Output of a DFT surrogate for known or invented materials (not simulated directly):

Crystal; Theory; Valence offset (film less substrate) [eV]
Imma BaPbO3 (121)/P-4m2 Ga2AsP (112) [zincblende (110)] heterojunction; ML-r2SCAN+rVV10 with HSE06 band edges; -1.3
F-43m SiC (110)/Pm-3m TlBr (110) heterojunction; ML-r2SCAN+rVV10 with HSE06 band edges; 0.3